# A fitted model's guesses for materials that may not exist

NdCo3Ga2 [P6/mmm, #191]; ML-r2SCAN; color coordinate L*: 77.5
ZrAu6Zn [C2/m, #12]; ML-r2SCAN; color coordinate L*: 80.9
La5Mn6Cr3GeRh5 [I4/mcm]; ML-r2SCAN; color coordinate L*: 76.8
La2SbS5 [Pbam, #55]; ML-r2SCAN; color coordinate L*: 64.0
YRhZn2 [Fm-3m]; ML-r2SCAN; color coordinate L*: 74.9
SrCdSn [P-62m, #189]; ML-r2SCAN; color coordinate L*: 82.2
BaPtAu4 [Cmcm]; ML-r2SCAN; color coordinate L*: 77.1
Au5Fe4In [P4/mmm, #123]; ML-r2SCAN; color coordinate L*: 82.5
Sr2PdAgSb4 [P-4m2, #115]; ML-r2SCAN+rVV10; color coordinate L*: 71.4
Pd7AuSb2 [I4/mmm, #139]; ML-r2SCAN; color coordinate L*: 79.3
Y6Sc2Al [Immm, #71]; ML-r2SCAN; color coordinate L*: 78.7
Ti6Co5Si8C2 [Pmc21, #26]; ML-r2SCAN; color coordinate L*: 76.0
PtNi6Ge5 [Immm, #71]; ML-r2SCAN; color coordinate L*: 78.6
MoUTe2 [Cmce]; ML-r2SCAN+rVV10; color coordinate L*: 71.0
V12CN3 [C2, #5]; ML-r2SCAN; color coordinate L*: 81.2
YPt3Ga2 [P4/mbm, #127]; ML-r2SCAN; color coordinate L*: 77.6
Ca2Au3Sb [R-3m, #166]; ML-r2SCAN; color coordinate L*: 81.4
Ta2TiY2 [I4/mmm, #139]; ML-r2SCAN; color coordinate L*: 77.2
Co7MgP2 [I4/mmm, #139]; ML-r2SCAN; color coordinate L*: 80.2
Y6Ti3Ga2Ni51 [P4/mmm, #123]; ML-r2SCAN; color coordinate L*: 82.0
CaScZr2N4 [Imma]; ML-r2SCAN; color coordinate L*: 41.6
Ni4AgN [C2/c]; ML-r2SCAN; color coordinate L*: 77.4
Sc3Ge2Cu3 [Immm, #71]; ML-r2SCAN; color coordinate L*: 75.6
Ti8Sb3Te [P4/mmm, #123]; ML-r2SCAN; color coordinate L*: 75.4
AlB2-type YbSi2; ML-r2SCAN; color coordinate L*: 85.6
V2CoPd [P4/mmm]; ML-r2SCAN; color coordinate L*: 82.3
SrRhGa11 [C2/m]; ML-r2SCAN; color coordinate L*: 88.3
Li3YIn4 [I-4m2, #119]; ML-r2SCAN; color coordinate L*: 84.2
Pd8AuSn2 [C2/m, #12]; ML-r2SCAN; color coordinate L*: 80.9
ZrPtIn2 [Cmcm]; ML-r2SCAN; color coordinate L*: 78.0
Ba2Pd9Al16 [Immm, #71]; ML-r2SCAN; color coordinate L*: 78.1
Ba3Sn2 [R-3m, #166]; ML-r2SCAN+rVV10; color coordinate L*: 72.0